Estimates for ideal, clean interfaces

TaIr3 (100) [Pm-3m]/NiO (100) [Fm-3m] interface / surrogate r2SCAN+rVV10 (remark: this method failed a lab check: work of separation) / separation work 1.73 J/m^2
Re(0001) on K-ended KMgF3(001) (cubic perovskite structure) / surrogate r2SCAN+rVV10 (remark: this method failed a lab check: a work of adhesion's change between two substrates) / ideal work of separation (W_sep) 0.29 J/m^2
TbMg (100) [Pm-3m]/La2Si2O7 (011) [P2_1/c] interface / surrogate r2SCAN+rVV10 (remark: this method failed a lab check: work of separation) / separation work 1.81 J/m^2
In (101) [I4/mmm]/LaTe (100) [Fm-3m] interface / surrogate r2SCAN+rVV10 / separation work 1.21 J/m^2
Cr3C2 (101) [Pnma]/Ni2In3 (10-10) [P-3m1] interface / surrogate r2SCAN+rVV10 / separation work 3.01 J/m^2
TiAlN2 (001) [P4/mmm] [rock salt (100)]/Pt2Ge (10-11) [P-62m] interface / surrogate r2SCAN+rVV10 / separation work 2.6 J/m^2
Pm-3m LiTl(110) on Pna21 CdP2(010) / surrogate r2SCAN+rVV10 (remark: this method failed a lab check: work of separation) / separation work 0.99 J/m^2
ZrGeTe4 (010) [Cmc2_1]/CaSnO3 (001) [Pnma] interface / surrogate r2SCAN+rVV10 / separation work 0.35 J/m^2
Pbcn Mo2C(010) on P42/nmc Nb4O5(100) / surrogate r2SCAN+rVV10 / separation work 4.33 J/m^2
P6/mmm NdGa2(0001) on Pm-3m PrCd(111) / surrogate r2SCAN+rVV10 / separation work 2.29 J/m^2
NbRh3 (100) [Pm-3m]/CaCN2 (01-12) [R-3m] interface / surrogate r2SCAN+rVV10 (remark: this method failed a lab check: work of separation) / separation work 1.26 J/m^2
Mo2C (010) [Pbcn]/TbMg (100) [Pm-3m] interface / surrogate r2SCAN+rVV10 / separation work 3.62 J/m^2